Estimated by a model fitted to DFT

{"formula": "LuIr2(110)/Ti2AlC(0001)", "xc": "ML-predicted r2SCAN+rVV10", "work of separation [J/m²]": 5}
{"formula": "PdCoO2(01-12)/NdCd(110)", "xc": "ML-predicted r2SCAN+rVV10", "work of separation [J/m²]": 3.02}
{"formula": "AuSn4(001)/Fe2B(211)", "xc": "ML-predicted r2SCAN+rVV10", "work of separation [J/m²]": 2.09}
{"formula": "HfIr3(111)/Zr3O(0001)", "xc": "ML-predicted r2SCAN+rVV10", "work of separation [J/m²]": 5.4}
{"formula": "I4/mcm TiSb2(110) on Cmcm Hf3AlN(001)", "xc": "ML-predicted r2SCAN+rVV10", "work of separation [J/m²]": 2.29}
{"formula": "Cmcm Pd3S(001) on I41/amd Sn(110)", "xc": "ML-predicted r2SCAN+rVV10", "work of separation [J/m²]": 2.64}
{"formula": "Ni(100)/NaInS2(10-14)", "xc": "ML-predicted r2SCAN+rVV10", "remark": "this method failed a lab check: work of separation", "work of separation [J/m²]": 1.92}
{"formula": "TiB2(0001)/LaB6(111)", "xc": "ML-predicted r2SCAN+rVV10", "work of separation [J/m²]": 4.32}
{"formula": "Pm-3n V3Si(100) on P-6m2 ZrTe(11-20)", "xc": "ML-predicted r2SCAN+rVV10", "work of separation [J/m²]": 2.38}
{"formula": "YSe(100)/Ti4O5(001)", "xc": "ML-predicted r2SCAN+rVV10", "work of separation [J/m²]": 1.21}
{"formula": "Ti3Se4(10-10)/Rh2S3(001)", "xc": "ML-predicted r2SCAN+rVV10", "remark": "this method failed a lab check: work of separation", "work of separation [J/m²]": 1.84}
{"formula": "Pmmn Cu3Al(001) on Pmmn Ag3Sn(100)", "xc": "ML-predicted r2SCAN+rVV10", "work of separation [J/m²]": 2.23}